Crystal  Symmetry  System  Functional  Remark  Result
Ba1 O11 Sn5  P21/c  Mn_{Sn} defect  ML-hybrid DFT (HSE06)  further charges may be stable  acceptor ionization energy (0/-1) 2.72 eV
Ar1 At5 Ga1 Mg1  C2/m  -  ML-DFT (r2SCAN)  -  compression modulus 9.2 GPa